Every entry in this file is a machine-learned estimate of what the listed functional would return, not a calculated or measured result. Some random noise has been added.

The value we adopt for the ML-predicted r2SCAN meta-GGA best-site segregation energy of an interstitial Pt atom in the interfacial region of YAs (rock salt)/Si(001) (remark: an idealized interface) is -2.6 eV.
If ML-predicted HSE06 hybrid DFT is used for a vacant S site adjacent to one C atom adsorbed on the sheet in 1L WS2, the resulting binding energy (neutral pair relative to its separate neutral parts, positive if bound) is about 3.0 eV.
The ML-predicted HSE06 hybrid DFT data give the neutral-interstitial binding energy for diamond-cubic germanium (#227) containing the Ti_i defect attached to a monovacancy with four P substituted in its first shell as 3.0 eV.
With exchange and correlation described by ML-predicted r2SCAN+rVV10, the impurity-modified work of separation for the RuAl(110)/ReB2(10-10) stack with C impurities at 3.7e14 cm⁻² between the layers (remark: this method has passed no lab check, and failed one on pairs that react) is 4.0 J m⁻².
The predicted binding energy (positive if they attract) (between neutral defects) for the S-Cl pair (S_Si–Clᵢ) in diamond cubic Si, using ML-predicted HSE06 hybrid DFT, is 1.64 eV.
